Q: What does ML-r²SCAN on a learned potential's paths give for Sr vacancy diffusion in K3 Np2 O15 Sr4 Zn3 (Imm2) (ion charge: 2, path: the easiest)?
A: The E_mig is 1.81 eV.

Task: estimate the ML-HSE06 on a learned potential's paths result for Ag vacancy diffusion in Ag1 Al1 Cd2 S4 (Pmn2₁) (ion charge: 1, path: the easiest).
Answer: E_mig 1.14 eV

Q: What does ML-HSE06 on a learned potential's paths give for diffusion of interstitial Te in Be1 Cd1 Te2 (Pmc2₁) (path: the easiest)?
A: The E_mig is 0.21 eV.

Q: What does ML-HSE06 on a learned potential's paths give for diffusion of interstitial Se in Se1 Zn1 (F-43m) (path: the easiest)?
A: The E_mig is 0.25 eV.

Q: What does ML-r²SCAN on a learned potential's paths give for Na vacancy diffusion in Al3 In1 Na3 Ni8 Rb1 S16 (P-1) (ion charge: 1, path: the easiest)?
A: The E_mig is 0.59 eV.

Task: estimate the ML-r²SCAN+rVV10 on a learned potential's paths result for diffusion of interstitial Mg in Hg1 Mg1 Se2 (Pmc2₁) (ion charge: 2, path: the easiest).
Answer: E_mig 0.58 eV

Task: estimate the ML-r²SCAN on a learned potential's paths result for Cs vacancy diffusion in Cs6 In3 Np9 Sc1 Te1 (P-3m1) (path: the easiest).
Answer: E_mig 0.50 eV

Q: What does ML-HSE06 on a learned potential's paths give for O migration by the vacancy mechanism in C21H28N2O6 (P1) (charge: -2, path: the easiest)?
A: The E_mig is 1.05 eV.